β-Al0.5In0.25Ga1.25O3/β-In0.5Al1.5O3, pseudomorphic on β-Ga2O3(001) by an ML model of a dielectric-dependent hybrid+SOC (remark: this method failed a lab check) → CBO (β-Al1.5In0.5O3 relative to β-Al0.5In0.25Ga1.25O3) 0.60 eV
BaSnO3/Ag0.5K0.5TaO3, pseudomorphic on BaSnO3(001) by an ML model of a dielectric-dependent hybrid+SOC (remark: this method failed a lab check) → CBO (K0.5Ag0.5TaO3 relative to BaSnO3) 0.91 eV
YInO3/NaSbO3, pseudomorphic on NdScO3(001) by an ML model of a dielectric-dependent hybrid+SOC (remark: this method failed a lab check) → CBO (NaSbO3 relative to YInO3) -2.71 eV
β-Ga1.5Al0.5O3/β-In0.5Al0.5GaO3, pseudomorphic on β-Ga2O3(−201) by an ML model of a dielectric-dependent hybrid+SOC (remark: this method failed a lab check) → CBO (β-Al0.5In0.5GaO3 relative to β-Al0.5Ga1.5O3) -0.24 eV
PbGe0.75Zr0.25O3/NaSbO3, pseudomorphic on PbSn0.5Ti0.5O3(001) by an ML model of a dielectric-dependent hybrid+SOC (remark: this method failed a lab check) → CBO (NaSbO3 relative to PbZr0.25Ge0.75O3) -1.72 eV
SrSnO3/LaScO3, pseudomorphic on YLuO3(001) by an ML model of a dielectric-dependent hybrid+SOC (remark: this method failed a lab check) → CBO (LaScO3 relative to SrSnO3) 2.65 eV
β-Al1.5In0.25Ga0.25O3/β-Al1.25In0.5Ga0.25O3, pseudomorphic on β-Ga2O3(001) by an ML model of a dielectric-dependent hybrid+SOC (remark: this method failed a lab check) → CBO (β-Al1.25In0.5Ga0.25O3 relative to β-Al1.5In0.25Ga0.25O3) -0.43 eV
SrZr0.75Hf0.25O3/Ba0.5Pb0.5TiO3 on SrSnO3(001) by an ML model of a dielectric-dependent hybrid+SOC (remark: this method failed a lab check) → CBO (Ba0.5Pb0.5TiO3 relative to SrZr0.75Hf0.25O3) -2.09 eV
PbGe0.75Ti0.25O3/CaSnO3, pseudomorphic on LSAT(001) by an ML model of a dielectric-dependent hybrid+SOC (remark: this method failed a lab check) → CBO (CaSnO3 relative to PbTi0.25Ge0.75O3) 0.93 eV
Ba0.5Pb0.5TiO3/KTaO3 on BaZr0.25Ti0.75O3(001) by an ML model of a dielectric-dependent hybrid+SOC (remark: this method failed a lab check) → CBO (KTaO3 relative to Ba0.5Pb0.5TiO3) 0.28 eV
YSc0.5Al0.5O3/KNbO3, pseudomorphic on NaTa0.25Sb0.75O3(001) by an ML model of a dielectric-dependent hybrid+SOC (remark: this method failed a lab check) → CBO (KNbO3 relative to YAl0.5Sc0.5O3) -3.83 eV
SrSn0.25Hf0.75O3/KNb0.25Ta0.75O3, pseudomorphic on BaHf0.25Ti0.75O3(001) by an ML model of a dielectric-dependent hybrid+SOC (remark: this method failed a lab check) → CBO (KTa0.75Nb0.25O3 relative to SrHf0.75Sn0.25O3) -2.83 eV
Ba0.5Ca0.5Hf0.25Sn0.75O3/KNbO3, pseudomorphic on PbHfO3(001) by an ML model of a dielectric-dependent hybrid+SOC (remark: this method failed a lab check) → CBO (KNbO3 relative to Ba0.5Ca0.5Hf0.25Sn0.75O3) -1.42 eV
KSb0.75Ta0.25O3/CaZrO3, pseudomorphic on LaScO3(001) by an ML model of a dielectric-dependent hybrid+SOC (remark: this method failed a lab check) → CBO (CaZrO3 relative to KTa0.25Sb0.75O3) 3.50 eV
SrSnO3/Y0.5Bi0.5ScO3 on LaScO3(001) by an ML model of a dielectric-dependent hybrid+SOC (remark: this method failed a lab check) → CBO (Y0.5Bi0.5ScO3 relative to SrSnO3) 1.42 eV
BaTiO3/PbZrO3, pseudomorphic on PbZr0.75Ti0.25O3(001) by an ML model of a dielectric-dependent hybrid+SOC (remark: this method failed a lab check) → CBO (PbZrO3 relative to BaTiO3) 0.87 eV
β-Al0.5In0.5GaO3/β-Al0.25In0.25Ga1.5O3 on β-AlGaO3(001) by an ML model of a dielectric-dependent hybrid+SOC (remark: this method failed a lab check) → CBO (β-Al0.25In0.25Ga1.5O3 relative to β-Al0.5In0.5GaO3) 0.10 eV
SrSnO3/KTaO3, pseudomorphic on K0.5Ag0.5Ta0.75Sb0.25O3(001) by an ML model of a dielectric-dependent hybrid+SOC (remark: this method failed a lab check) → CBO (KTaO3 relative to SrSnO3) -0.32 eV
AgNbO3/KTaO3, pseudomorphic on SrTiO3(001) by an ML model of a dielectric-dependent hybrid+SOC (remark: this method failed a lab check) → CBO (KTaO3 relative to AgNbO3) 0.61 eV
Pb0.5Ba0.5ZrO3/LaScO3, pseudomorphic on BaSnO3(001) by an ML model of a dielectric-dependent hybrid+SOC (remark: this method failed a lab check) → CBO (LaScO3 relative to Ba0.5Pb0.5ZrO3) 1.26 eV
β-Al0.25In0.25Ga1.5O3/β-In0.5Al1.5O3, pseudomorphic on β-Ga2O3(−201) by an ML model of a dielectric-dependent hybrid+SOC (remark: this method failed a lab check) → CBO (β-Al1.5In0.5O3 relative to β-Al0.25In0.25Ga1.5O3) 0.89 eV
NaSbO3/Pb0.5Ba0.5SnO3, pseudomorphic on PbHf0.75Sn0.25O3(001) by an ML model of a dielectric-dependent hybrid+SOC (remark: this method failed a lab check) → CBO (Ba0.5Pb0.5SnO3 relative to NaSbO3) 0.93 eV
BaTi0.25Hf0.75O3/LaScO3, pseudomorphic on KNbO3(001) by an ML model of a dielectric-dependent hybrid+SOC (remark: this method failed a lab check) → CBO (LaScO3 relative to BaHf0.75Ti0.25O3) 1.91 eV
SrTiO3/Sr0.5Ba0.5TiO3, pseudomorphic on K0.5Na0.5Ta0.5Nb0.5O3(001) by an ML model of a dielectric-dependent hybrid+SOC (remark: this method failed a lab check) → CBO (Ba0.5Sr0.5TiO3 relative to SrTiO3) -0.11 eV
La0.5Bi0.5Al0.75Sc0.25O3/NaTaO3, pseudomorphic on KNbO3(001) by an ML model of a dielectric-dependent hybrid+SOC (remark: this method failed a lab check) → CBO (NaTaO3 relative to La0.5Bi0.5Al0.75Sc0.25O3) -0.40 eV
β-Ga1.75In0.25O3/β-Ga0.5Al1.5O3, pseudomorphic on β-AlGaO3(010) by an ML model of a dielectric-dependent hybrid+SOC (remark: this method failed a lab check) → CBO (β-Al1.5Ga0.5O3 relative to β-In0.25Ga1.75O3) 1.86 eV
BiIn0.25Sc0.75O3/Pb0.5Sr0.5SnO3, pseudomorphic on BaSnO3(001) by an ML model of a dielectric-dependent hybrid+SOC (remark: this method failed a lab check) → CBO (Sr0.5Pb0.5SnO3 relative to BiSc0.75In0.25O3) -0.60 eV
β-Ga1.75Al0.25O3/β-Ga2O3, pseudomorphic on β-Al1.5Ga0.5O3(010) by an ML model of a dielectric-dependent hybrid+SOC (remark: this method failed a lab check) → CBO (β-Ga2O3 relative to β-Al0.25Ga1.75O3) -0.28 eV
NaNbO3/Ag0.5K0.5TaO3, pseudomorphic on Ba0.5Sr0.5Hf0.5Sn0.5O3(001) by an ML model of a dielectric-dependent hybrid+SOC (remark: this method failed a lab check) → CBO (K0.5Ag0.5TaO3 relative to NaNbO3) 0.51 eV
BaTiO3/LaYO3, pseudomorphic on PrScO3(001) by an ML model of a dielectric-dependent hybrid+SOC (remark: this method failed a lab check) → CBO (LaYO3 relative to BaTiO3) 3.39 eV
LaGaO3/Ba0.5Ca0.5Sn0.25Ge0.75O3, pseudomorphic on PbHfO3(001) by an ML model of a dielectric-dependent hybrid+SOC (remark: this method failed a lab check) → CBO (Ba0.5Ca0.5Sn0.25Ge0.75O3 relative to LaGaO3) -3.10 eV
β-Al0.25In0.5Ga1.25O3/β-Ga1.75In0.25O3, pseudomorphic on β-Al1.25Ga0.75O3(010) by an ML model of a dielectric-dependent hybrid+SOC (remark: this method failed a lab check) → CBO (β-In0.25Ga1.75O3 relative to β-Al0.25In0.5Ga1.25O3) 0.11 eV